Properties predicted by machine learning for real and hypothetical materials (not calculations).

1. monoclinic Rb3(TeO4)F (Pc, No. 7): ML-r2SCAN r²SCAN energy gap without spin-orbit interaction 3.63 eV
2. cubic Cs2AgYCl6 (Fm-3m, No. 225): ML-r2SCAN r²SCAN energy gap without spin-orbit interaction 4.49 eV
3. triclinic C14H14O6 (P-1, No. 2): ML-r2SCAN r²SCAN energy gap without spin-orbit interaction 2.63 eV
4. tetragonal Cs2CCl5F (I4mm, No. 107): ML-r2SCAN r²SCAN energy gap without spin-orbit interaction 3.68 eV